Estimates, from a fitted model

For each compound: ML-estimated mean atomic volume [Å³]; ML-estimated bulk modulus K [gigapascals]; ML-estimated highest phonon frequency [cm⁻¹]
Mn7V6H4O24: 11.6, 87, 1582
Cu₃As₀.₇Sn₀.₃S₄: 18.8, 77, 375
CrPb2Se2ClO7F: 16.0, 41.9, 885
Cs₂GeCl₄I₂: 35, 11.1, 315
CuMoH₈C₂P₂O₄ [P2₁/c]: 10.3, 24.4, 2865
ordered Rb₂Te₀.₅Se₀.₅: 46, 14.0, 104
Li₂Ca₂ZnSi₂: 21, 46.5, 418
TbZnGe: 20, 80, 239